At the ML-r²SCAN level, Ag2V4O11 (space group C2/m, #12) (remark: without LO-TO splitting) shows a highest-frequency Γ mode without LO–TO splitting of 1011 cm⁻¹.
According to ML-HSE06, GeB2O5 (space group C2, #5) (remark: without LO-TO splitting) has a highest-frequency Γ mode without LO–TO splitting of 1361 cm⁻¹.
At the ML-r²SCAN level, BiFeCl4 (space group P4/nnc) (remark: without LO-TO splitting) shows a highest-frequency Γ mode without LO–TO splitting of 303 cm⁻¹.
At the ML-r2SCAN+U level, FeCr2IrO8 (space group Cmmm, #65) (remark: without LO-TO splitting) shows a highest-frequency Γ mode without LO–TO splitting of 753 cm⁻¹.
At the ML-r2SCAN+U level, Cd3RuN3 (space group P6_3/m, #176) (remark: without LO-TO splitting) shows a highest-frequency Γ mode without LO–TO splitting of 776 cm⁻¹.
At the ML-r²SCAN level, Na4PbC2S2O13 (space group P1, #1) (remark: without LO-TO splitting) shows a highest-frequency Γ mode without LO–TO splitting of 1502 cm⁻¹.
At the ML-r²SCAN level, Si39C41 (space group Fddd, #70) (remark: without LO-TO splitting) shows a highest-frequency Γ mode without LO–TO splitting of 996 cm⁻¹.
According to ML-r²SCAN, YAuSnS3 (space group P-62m) (remark: without LO-TO splitting) has a highest-frequency Γ mode without LO–TO splitting of 349 cm⁻¹.
According to ML-r2SCAN+U+rVV10, CsVCl3 (space group P6_3/mmc, #194) (remark: without LO-TO splitting) has a highest-frequency Γ mode without LO–TO splitting of 310 cm⁻¹.
According to ML-r²SCAN, Cs2TlAl3F12 (space group P4_3, #78) (remark: without LO-TO splitting) has a highest-frequency Γ mode without LO–TO splitting of 702 cm⁻¹.
At the ML-r2SCAN+U+rVV10 level, CdNpF6 (space group C2/c, #15) (remark: without LO-TO splitting) shows a highest-frequency Γ mode without LO–TO splitting of 549 cm⁻¹.
According to ML-r²SCAN, Hf4C3N (space group I4/mmm, #139) (remark: without LO-TO splitting) has a highest-frequency Γ mode without LO–TO splitting of 647 cm⁻¹.
According to ML-r²SCAN, CuZrTiO5 (space group P212121) (remark: without LO-TO splitting) has a highest-frequency Γ mode without LO–TO splitting of 802 cm⁻¹.
At the ML-r²SCAN level, double perovskite Ba2MgTeO6 (remark: without LO-TO splitting) shows a highest-frequency Γ mode without LO–TO splitting of 707 cm⁻¹.
According to ML-r²SCAN, CsSrSbO3 (space group P1, #1) (remark: without LO-TO splitting) has a highest-frequency Γ mode without LO–TO splitting of 699 cm⁻¹.
According to ML-r²SCAN, Ra3CaCu2O6 (space group Cm, #8) (remark: without LO-TO splitting) has a highest-frequency Γ mode without LO–TO splitting of 531 cm⁻¹.
At the ML-r²SCAN level, Ag3SeF (space group R3, #146) (remark: without LO-TO splitting) shows a highest-frequency Γ mode without LO–TO splitting of 246 cm⁻¹.
At the ML-r²SCAN level, CaMgSi20B4S24O24 (space group Cm, #8) (remark: without LO-TO splitting) shows a highest-frequency Γ mode without LO–TO splitting of 1373 cm⁻¹.
At the ML-r²SCAN level, La2Te4SO14 (space group P-1, #2) (remark: without LO-TO splitting) shows a highest-frequency Γ mode without LO–TO splitting of 1076 cm⁻¹.
At the ML-PBE0 level, LiBeYO3 (space group P2_1/c, #14) (remark: without LO-TO splitting) shows a highest-frequency Γ mode without LO–TO splitting of 945 cm⁻¹.
According to ML-r2SCAN+rVV10, AgV2F12 (space group C2) (remark: without LO-TO splitting) has a highest-frequency Γ mode without LO–TO splitting of 781 cm⁻¹.
According to ML-r²SCAN, RuVSi (space group P4/nmm) (remark: without LO-TO splitting) has a highest-frequency Γ mode without LO–TO splitting of 415 cm⁻¹.
According to ML-r²SCAN, Li4MnRe2W2O15 (space group P-4, #81) (remark: without LO-TO splitting) has a highest-frequency Γ mode without LO–TO splitting of 924 cm⁻¹.
According to ML-r²SCAN, Na9Al4SbAs6 (space group P-6c2, #188) (remark: without LO-TO splitting) has a highest-frequency Γ mode without LO–TO splitting of 379 cm⁻¹.
According to ML-r²SCAN, DyTcB2 (space group Pnma, #62) (remark: without LO-TO splitting) has a highest-frequency Γ mode without LO–TO splitting of 769 cm⁻¹.
At the ML-r²SCAN level, KTiOF3 (space group C2/c, #15) (remark: without LO-TO splitting) shows a highest-frequency Γ mode without LO–TO splitting of 851 cm⁻¹.
At the ML-r2SCAN+rVV10 level, Na3As (space group P6_3cm, #185) (remark: without LO-TO splitting) shows a highest-frequency Γ mode without LO–TO splitting of 207 cm⁻¹.
According to ML-HSE06, Na9O3(PO4) (space group P-4m2) (remark: without LO-TO splitting) has a highest-frequency Γ mode without LO–TO splitting of 963 cm⁻¹.
According to ML-r²SCAN, Y4CdMo3O16 (space group P2/c, #13) (remark: without LO-TO splitting) has a highest-frequency Γ mode without LO–TO splitting of 879 cm⁻¹.
According to ML-r2SCAN+rVV10, POI (space group P4_1, #76) (remark: without LO-TO splitting) has a highest-frequency Γ mode without LO–TO splitting of 994 cm⁻¹.
According to ML-r2SCAN+U, Sr4Cr3O9 (space group Cm) (remark: without LO-TO splitting) has a highest-frequency Γ mode without LO–TO splitting of 726 cm⁻¹.
According to ML-r²SCAN, OsAcSe (space group P2_1/c, #14) (remark: without LO-TO splitting) has a highest-frequency Γ mode without LO–TO splitting of 234 cm⁻¹.